Surrogate-model predictions

ML-r²SCAN+rVV10 gives the InGaAs2(100) [zincblende (110)]/rhombohedral CuAlO2(01-12) interface a separation work of 0.77 J/m^2.

ML-r²SCAN+rVV10 gives AgMg(110)/B-terminated ScB2(0001) (remark: this method has passed no lab check, and failed one on pairs that react) an ideal work of separation (W_sep) of 3.24 J/m^2.

ML-r²SCAN+rVV10 gives the SrWO4(101)/CuInTe2(110) interface a separation work of 0.42 J/m^2.

ML-r²SCAN+rVV10 gives the Pd(100)/SmRh(100) interface a separation work of 4.09 J/m^2.

ML-r²SCAN+rVV10 gives the Ti2N(210)/Fe3Al(100) interface a separation work of 4.33 J/m^2.

ML-r²SCAN+rVV10 predicts that the Ag2O3(010)/c-BN(100) interface has a separation work of 5.17 J/m^2.

ML-r²SCAN+rVV10 predicts that Ta(110)/CaCO3(10−14) (remark: this method failed a lab check: a work of adhesion's change between two substrates) has an ideal work of separation (W_sep) of 1 J/m^2.

ML-r²SCAN+rVV10 gives the NbSi2(0001)/SrMg2N2(0001) interface (remark: this method failed a lab check: work of separation) a separation work of 1.59 J/m^2.

ML-r²SCAN+rVV10 predicts that F-43m CdSe(110) on I-42m Cu2ZnSiTe4(110) has a separation work of 0.65 J/m^2.

ML-r²SCAN+rVV10 predicts that Na(110)/Pd-terminated PdCoO2(0001) (remark: this method has passed no lab check, and failed one on pairs that react) has an ideal work of separation (W_sep) of 1.87 J/m^2.

ML-r²SCAN+rVV10 predicts that the Nb5Ge3(110)/Ti3Ge(110) interface has a separation work of 4.05 J/m^2.

ML-r²SCAN+rVV10 predicts that the Ir2P(111)/SrF2(111) interface (remark: this method failed a lab check: work of separation) has a separation work of 0.49 J/m^2.

ML-r²SCAN+rVV10 gives Bi(0001)/B-terminated TiB2(0001) (remark: this method has passed no lab check, and failed one on pairs that react) an ideal work of separation (W_sep) of 1.44 J/m^2.

ML-r²SCAN+rVV10 predicts that Al(001)/WSi-terminated W5Si3(110) (remark: this method has passed no lab check, and failed one on pairs that react) has an ideal work of separation (W_sep) of 3.68 J/m^2.

ML-r²SCAN+rVV10 predicts that Pm-3m MgAg(100) on R-3 SbI3(10-11) (remark: this method failed a lab check: work of separation) has a separation work of 1.45 J/m^2.

ML-r²SCAN+rVV10 predicts that Os(0001) on MgGa2O4(001) (spinel structure) (remark: this method failed a lab check: a work of adhesion's change between two substrates) has an ideal work of separation (W_sep) of 1.17 J/m^2.